Values estimated by a neural network:

In1 Mo1 N3 (space group No. 15); ML-DFT-r2SCAN; electron effective mass 1.4 m₀
Ca2ZnF6 (space group P21/c); ML-DFT-r2SCAN; electron effective mass 0.6 m₀
Sn3(PO4)2 (space group R3); ML-DFT-r2SCAN; electron effective mass 1.3 m₀
F12 Na1 Tl2 V3 (space group No. 166); ML-r2SCAN+U; electron effective mass 9 m₀
ordered Rb0.5Na0.5SrO2 (space group No. 123); ML-DFT-r2SCAN; electron effective mass 0.7 m₀
Be1 S2 Zn1 (space group No. 26); ML-DFT-r2SCAN; electron effective mass 0.5 m₀
Ba5 Bi1 Fe1 Mn1 O20 Pu4 (space group No. 4); ML-r2SCAN+U; electron effective mass 9 m₀
NaCl5 (space group Cm); ML-r2SCAN+rVV10; electron effective mass 1.2 m₀
Ca1 F7 Ni1 Y1 (space group No. 4); ML-r2SCAN+U; electron effective mass 35 m₀
C15H19ClO2Se (space group I-4); ML-r2SCAN+rVV10; electron effective mass 6 m₀
ordered SiSe0.5S0.5 (space group No. 26); ML-DFT-r2SCAN; electron effective mass 0.3 m₀
Br1 O4 Th1 V1 (space group No. 12); ML-DFT-r2SCAN; electron effective mass 3 m₀
F24 Ir3 Nb1 Y4 (space group No. 148); ML-DFT-r2SCAN; electron effective mass 18 m₀
Co1 F6 Fe1 Tl2 (space group No. 123); ML-DFT-r2SCAN; electron effective mass 1.9 m₀
Ba1 Cd1 O7 V2 (space group No. 62); ML-HSE06 with spin-orbit coupling where it matters, over all directions; electron effective mass 5 m₀
Li2MgMnF6 (space group R3); ML-r2SCAN+U; electron effective mass 0.6 m₀
ordered Ag2Te0.75Se0.25 (space group No. 1); ML-DFT-r2SCAN; electron effective mass 0.18 m₀
La2 Mg1 O10 Rh1 V3 (space group No. 164); ML-DFT-r2SCAN; electron effective mass 4 m₀
Cs2 Fr1 I3 (space group No. 164); ML-r2SCAN+rVV10; electron effective mass 0.4 m₀
Ag1 Cd2 Ga1 S4 (space group No. 8); ML-HSE06 with spin-orbit coupling where it matters, over all directions; electron effective mass 0.19 m₀
Cs2 S15 Sn6 U1 Zr2 (space group No. 1); ML-r2SCAN+rVV10; electron effective mass 13 m₀
Ba1 O8 Pt1 Sb2 (space group No. 147); ML-DFT-r2SCAN; electron effective mass 1.9 m₀
Ge2 Rb3 S6 U1 (space group No. 12); ML-r2SCAN+rVV10; electron effective mass 13 m₀
Li2PbIn2I6 (space group C2/m); ML-r2SCAN+rVV10; electron effective mass 0.5 m₀